- P42/mmc PtS(101) on I4/mmm Sr2TiO4(001): ML-r²SCAN+rVV10 with HSE06 band edges valence band step from Sr2TiO4 to PtS 2.06 eV